Estimates, from a fitted model

For each compound: ML-estimated volume per atom [Å³]; ML-estimated formation enthalpy [eV/atom]; ML-estimated total thermal conductivity [W/(m K)]
Eu3Ce2C5O15F2, 12.21 -2.75 2.28
GeVO3, 11.13 -2.18 6.9
AuLa3OS5, 22.2 -2.14 1.10
YMnPO, 15.94 -2.19 4.73
MoCuSb2O7, 13.90 -1.52 1.79
beryllium cobalt oxide Be0.2Co0.8O, 9.39 -1.61 6.8
Mg2AsI, 27.4 -0.97 2.47
monoclinic LiNi3P3H2O12 [C2/c], 9.89 -2.03 3.75
Cr4NbK3H2O13, 13.12 -2.19 1.71
LiHoO2, 12.88 -3.24 4.90
silver aluminum barium fluoride Ag2AlBa2F12, 14.38 -2.88 1.26
aluminum silver silicide Al3.96Ag3Si0.04, 16.84 -0.05 54
Mg2CO3F2, 10.27 -2.84 4.54
sodium magnesium platinum sulfide Na3Mg2PtS6, 19.70 -1.16 1.43
hexagonal GeMo4Sc9 [P6_3/mmc], 20.6 -0.29 2.61
ZrO1.8S0.2, 12.27 -3.62 5.1
TiAl7Se8O4, 22.3 -1.75 1.90
ReSbSF9, 15.99 -1.99 0.90
rubidium manganese fluoride Rb3MnF5, 19.06 -2.99 1.35
PCl5, 28.0 -0.75 1.23
Ni3SrO4, 11.38 -1.66 6.8
potassium vanadium selenide K3V2Se11, 27.9 -0.75 0.76
Ni2P2Ge6O9, 14.83 -1.43 5.00
Co3K2As4S12, 23.0 -0.51 1.46
rubidium gallium gold oxide RbGa6AuO11, 12.59 -1.97 2.97
europium yttrium oxide EuY2O4, 14.83 -3.76 2.92
barium lanthanum oxide Ba2LaO3, 19.26 -3.02 22.1
barium sodium titanium oxide BaNa2Ti6O14, 12.17 -3.18 1.73
C8Cl8Br2CoN2Se2, 22.7 -0.09 1.39
EuZn2Bi2, 28.4 -0.47 2.30
CoLiBAs2O11, 12.85 -1.48 2.86
CeBrO, 21.3 -3.29 2.46